Estimated by a model fitted to DFT

Crystal; Theory; Remark; Result
hexagonal Mg (10-11)/cubic Al (100); ML-estimated r2SCAN+rVV10; -; ideal work of separation (W_sep) 1.66 J m⁻²
Fm-3m LaTe(100) on P63/mmc V2AlC(0001); ML-estimated r2SCAN+rVV10; -; ideal work of separation (W_sep) 2.14 J m⁻²
cubic Pb (100)/hexagonal Ti2InN (0001); ML-estimated r2SCAN+rVV10; -; ideal work of separation (W_sep) 2.54 J m⁻²
cubic TmAu (111)/cubic Ti3AlC (100); ML-estimated r2SCAN+rVV10; -; ideal work of separation (W_sep) 2.73 J m⁻²
cubic FeNi3 (100)/tetragonal Y2BiO2 (101); ML-estimated r2SCAN+rVV10; -; ideal work of separation (W_sep) 1.78 J m⁻²
cubic ScPd3 (110)/hexagonal WC (10-10); ML-estimated r2SCAN+rVV10; -; ideal work of separation (W_sep) 3.62 J m⁻²
anatase-structured TiO2 (001) covered by Na (110); ML-estimated r2SCAN+rVV10; this method failed a lab check: a work of adhesion's change between two substrates; separation work 1.35 J m⁻²
Pm-3m BaNbO3(100) on P-4m2 InGaAs2(001) [zincblende (100)]; ML-estimated r2SCAN+rVV10; this method failed a lab check: work of separation; ideal work of separation (W_sep) 1.43 J m⁻²